# Properties predicted by machine learning for known or invented materials

Task: estimate the ML-r2SCAN+rVV10 result for LiBH<sub>3</sub> (110) (space group C2/m).
Answer: ionization energy 6.26 eV

Q: What does ML-DFT-r2SCAN give for the (010) surface of Ti3Co4As3 (space group Imm2)?
A: The surface energy is 1.77 J/m2.